Surrogate-model predictions

At the estimated r2SCAN+rVV10 level, a cubic PrH₂ (110)/tetragonal Y₂BiO₂ (101) stack shows a work of separation of 1.18 J/m^2.
According to estimated r2SCAN+rVV10, a tetragonal BaS₃ (001)/orthorhombic CdUO₄ (010) stack has a work of separation of 0.59 J/m^2.